# Properties predicted by machine learning

| formula | symmetry | method | remark | result |
|---|---|---|---|---|
| bcc Li (110)/rocksaline MgMoN2 (10-12) | - | ML-r²SCAN+rVV10 | this method failed a lab check | work of separation 2.15 J/m^2 |
| amorphous La0.37Al0.36Ge0.27O1.446N0.126 | - | ML-DFT (r2SCAN) | a learned potential made the glass | formation energy per atom (ΔEf) -2.92 eV atom⁻¹ |
| La3Ni4Fe2 | C2/m | ML-DFT (r2SCAN) | - | modulus of rigidity 21.5 GPa |
| fcc Pt (100)/monoclinic Bi2In4S9 (001) stack | - | ML-r²SCAN+rVV10 with HSE06 band edges | this method failed a lab check | electron injection barrier 0.69 eV |